Output of a DFT surrogate for real and hypothetical materials (not calculations):

When ordered Si<sub>0.25</sub>Sn<sub>0.5</sub>Ge<sub>0.25</sub> [P4/mmm] is calculated with ML-r²SCAN, the interband ε<sub>2</sub> at 3 eV is 17.9.

When CoTiS<sub>2</sub> [Cmce] is calculated with ML-r2SCAN+rVV10, the spin polarisation of the current is -43 %.